Estimated by a model fitted to DFT

Within ML-estimated r²SCAN+rVV10, a Fm-3m ErAs(100)/R-3m CuAlO₂(01-12) stack (remark: this method failed a lab check: work of separation) is found to have a W_sep of 0.89 J m-2.
Within ML-estimated r²SCAN+rVV10, a Fm-3m Mg₂Ge(110)/Cmc2₁ HfGeTe₄(010) stack is found to have a W_sep of 0.47 J m-2.
Within ML-estimated r²SCAN+rVV10, I4/mmm MoSi2(101) on P63/mcm Ti5Si3(10-11) is found to have a W_sep of 3.72 J m-2.
a P-6m2 TaN(11-20)/F-43m AlP(111)A stack was studied in ML-estimated r²SCAN+rVV10 (remark: this method failed a lab check: work of separation), where its W_sep equals 2.22 J m-2.